Machine-learning estimates, not calculations

surrogate HSE predicts that the B_Hf–Si_Hf pair in baddeleyite-type HfO2 has a binding energy (positive = bound) for B_Hf⁻ + Si_Hf⁰ -> (B_Hf–Si_Hf)⁻ of 0.91 eV.